Estimated by a model fitted to DFT

- polar orthorhombic HfO2 in Pca21, complex of yttrium in place of one hafnium atom and an extra, interstitial manganese atom: ML-estimated HSE06 association energy for Y_Hf(-1) + Mn_i(+5) → Y_Hf–Mn_i(+4) 1.09 eV